Machine-learning estimates, not calculations

hafnium silicate [I41/amd], pair made of zirconium substituting for hafnium and molybdenum substituting for silicon by estimated HSE06 -> Eb for (Mo_Si-Zr_Hf) (q = +2) from Mo_Si (q = +2) + Zr_Hf (q = 0) (positive = bound) 0.03 eV
silicon carbide [P63mc], tungsten interstitial migration, 4H, charge state +4 by ML-predicted HSE06 -> migration barrier 2.44 eV
silicon, pair made of a nitrogen interstitial and a chromium interstitial by estimated HSE06 -> Eb for (Cr_i-N_i) (q = 0) from Cr_i (q = +1) + N_i (q = -1) (positive = bound) 1.89 eV
gallium nitride, pair made of a gallium vacancy defect and molybdenum substituting for gallium by estimated HSE06 (remark: shallow levels aren't counted) -> (1+/0) charge transition level above the VBM 1.31 eV
monoclinic HfO2 [P21/c], Si on O's site next to W on Hf's site by ML-HSE06 -> Eb for Fermi energy at the conduction band edge (positive = bound) 0.64 eV
C [Fd-3m], As migration by the interstitial mechanism, diamond-cubic, charge +1 by ML-predicted r2SCAN -> migration barrier 4.11 eV
alpha-alumina [R-3c], pair made of tin substituting for aluminum and bromine substituting for oxygen by surrogate HSE06 -> Eb for (Br_O-Sn_Al) (q = -2) from Br_O (q = -1) + Sn_Al (q = -1) (positive = bound) 0.89 eV
AlN [P63mc], Re migration by the vacancy mechanism, wurtzite, on Al's site, paired with a vacancy of Al, charge -4 by surrogate HSE06 -> migration barrier 2.67 eV